Rough figures, taken from calculations and perturbed at random

With approximate HSE06, we obtain for a zinc–copper defect pair (Zn_Al–Cu_i) in alpha-aluminium oxide (remark: Zn_Al–Cu_i can rearrange into a lower defect) a pair binding energy for Zn_Al[-] + Cu_i[+] ⇌ (Zn_Al-Cu_i)[0] (isolated defects minus complex) of 0.82 eV. With approximate HSE06, we obtain for a tin–vacancy defect pair (Sn_Hf–Vac_O) in m-hafnium dioxide a pair binding energy for Fermi level in the middle of the gap (isolated defects minus complex) of 0.19 eV.